Machine-learning estimates, not calculations

monoclinic HfO2, complex of Ag substituting for Hf and a H interstitial by ML-HSE06 → pair binding energy (Ag_Hf(-3) + H_i(-1) → Ag_Hf–H_i(-4)) -0.22 eV